Surrogate-model predictions (not first-principles results).

formula & space group & case & theory & remark & result \\
\hline
Gd3TiO6 & Ia-3 & Cu on Gd's site, in the growth that favours it most & ML-r2SCAN with HSE06 band edges & further charges may be stable & formation energy with Fermi level in mid gap 0.91 eV \\
Zn2SnGeN4 & Pmn21 & C on N's site & an ML model of the study of a defect (r2SCAN, against HSE06's band edges) & further charges may be stable & defect's formation energy in mid-gap, under the growth that favours it 3.03 eV \\
KDyS2 & R-3m & O on S's site, in the growth that favours it most & ML-r2SCAN+rVV10 with HSE06 band edges & further charges may be stable & formation energy with Fermi level in mid gap 0.87 eV \\
C$_{8}$H$_{9}$ClO$_{2}$ & Pnma, #62 & Zn interstitial & an ML model of the study of a defect (r2SCAN+rVV10, against HSE06's band edges) & further charges may be stable & defect's formation energy in mid-gap, under the growth that favours it 3.19 eV \\
SnCdAg$_{2}$Se$_{2}$S$_{2}$ & C2, #5 & Be interstitial & an ML model of the study of a defect (r2SCAN+rVV10, against HSE06's band edges) & further charges may be stable & defect's formation energy in mid-gap, under the growth that favours it 2.12 eV \\
Sr2HfS4 & P21/m & Hf on S's site, in the growth that favours it most & ML-r2SCAN+rVV10 with HSE06 band edges & further charges may be stable & formation energy with Fermi level in mid gap 3.66 eV \\
SnTiO$_{4}$ & Cmmm, #65 & H interstitial & an ML model of the study of a defect (r2SCAN, against HSE06's band edges, with one trapped carrier's self-interaction removed) & further charges may be stable & defect's formation energy in mid-gap, under the growth that favours it -0.36 eV \\
In$_{2}$ZnSe$_{2}$S$_{2}$ & P1, #1 & Al on the Zn site, under the most favorable growth conditions for the defect & ML-r2SCAN+rVV10 with HSE06 band edges & further charges may be stable & formation energy with Fermi level in mid gap -0.14 eV \\